Machine-learning estimates for materials that may not exist (not calculations).

At the ML-HSE06 + spin-orbit coupling level, the In$_{0.4375}$Ga$_{0.5625}$As$_{0.9375}$Sb$_{0.0625}$/ZnS heterojunction on a (001) Zn$_{0.6875}$Cd$_{0.3125}$S substrate (remark: this method failed a lab check) shows a valence band offset of In$_{0.4375}$Ga$_{0.5625}$As$_{0.9375}$Sb$_{0.0625}$ with respect to ZnS of 1.83 eV. At the ML-HSE06 + spin-orbit coupling level, the Al$_{0.9375}$Ga$_{0.0625}$As$_{0.9375}$Sb$_{0.0625}$/Al$_{0.9375}$Ga$_{0.0625}$As$_{0.75}$Sb$_{0.25}$ heterojunction on a (001) GaAs substrate (remark: this method failed a lab check) shows a valence band offset of Al$_{0.9375}$Ga$_{0.0625}$As$_{0.9375}$Sb$_{0.0625}$ with respect to Al$_{0.9375}$Ga$_{0.0625}$As$_{0.75}$Sb$_{0.25}$ of -0.34 eV.